Learned estimates of DFT results for real and hypothetical materials (not first-principles results):

## Rb2S4Zn3 [Ibam]
ML-r2SCAN+rVV10 results
highest longitudinal-optic mode frequency at the Brillouin zone centre: 343 1/cm